Estimates, from a fitted model

Columns: ML-estimated volume per atom [Å³]; ML-estimated melting point [K]; ML-estimated ΔH_f [eV/atom]; ML-estimated thermal conductivity λ [W/m·K]
Al3Li3Na9Sb7 | 26.3 951 -0.53 1.5
Rh3Al4Y3 | 18.91 1597 -0.9 16
TiIn3Bi5 | 27.9 573 -0.15 8
W2BiNdO9 | 14.13 1497 -2.4 1.3
AgNbK2O4 | 18.41 1117 -2.1 1.2
SrH8Cl2O4 | 11.59 603 -1.4 1.4
P0.1V1.9O3 | 10.03 1988 -2.5 4.8
MoSr4I2O8 | 18.58 1590 -2.5 1.2
BiTl2Nb6Cl18 | 24.5 869 -1.4 1.2
P3Sr | 22.2 1315 -0.73 2.3
SnZrS | 20.2 1661 -1.3 20
K3Te6Ir2 | 31.1 1056 -0.58 4.2
CsPF4 | 20.6 432 -2.9 1.0
FeMgH4O2F5 | 10.07 761 -2.2 3.1
Pr2B2MoS9 | 21.2 1233 -1.2 1.3
Pb3IrNaO6 | 15.10 1166 -1.2 1.3
Ni2YCs5N12O24 | 14.46 730 -0.9 1.3
Ag2MgAs4O12 | 12.62 1055 -1.5 2.5
SrBa2Bi2 | 44.0 1395 -1.1 1.1
GaNaP2O7 | 11.15 1286 -2.5 3.2
Pb2Al3GdS8 | 23.5 1322 -1.3 0.76
KCu3H8Br7O4 | 16.80 536 -0.9 1.5
Ag3V20F21 | 12.54 1326 -2.1 2.2
Cs2Sr0.96Ca0.04As2O7 | 18.69 1260 -2.2 1.2
Ni8Sb8SI | 18.76 1212 -0.29 16
Sn2Ir5As [#55] | 15.96 1574 -0.17 6.7
K2Si3SnS9 | 24.5 991 -1.0 1.1
PdCuH4I2C5 | 16.09 654 0.05 2.5
Ag2Ti | 16.91 1330 -0.03 40
Na2MnO4 | 13.44 875 -1.7 2.4
B3Au2 | 11.26 1334 0.15 28
MnP2TeO7 | 13.35 1024 -2.1 2.1